Neither calculated nor measured, every value below is a machine-learned model's estimate of what the named method would find. Some random noise has been added.

The predicted dopant segregation energy for S at an interstitial site at the amorphous Ta0.7La0.3O2.2/Si(001) interface (remark: an idealized interface; a learned potential made the glass), using estimated r2SCAN, is -1.24 eV.
Next is a pair of adjacent defects in AlAs comprising a single Co atom replacing Al and a single As vacancy, where estimated HSE06 puts the binding energy (cost of moving the two defects far apart, all species neutral) at 0.9 eV.
What does estimated HSE06 give for the binding energy (separated minus paired, all defects neutral) of germanium containing Co on a host lattice site and the Ti interstitial as nearest neighbours? 2.5 eV.
With the estimated r2SCAN+rVV10 functional, the relaxed separation work (lower of the values for leaving the impurity on the film or on the substrate) for the interface between Re(0001) and tungsten carbide-type MoC(10-10) containing Zr at a coverage of 3/4 ML (remark: this method has passed no lab check, and failed one on pairs that react) works out to 5.0 J/m².
Estimated HSE06 neutral-state binding energy for monolayer MoSe2 containing a single Te atom replacing Se and Mn at a site normally held by Mo as nearest neighbours: 0.4 eV.
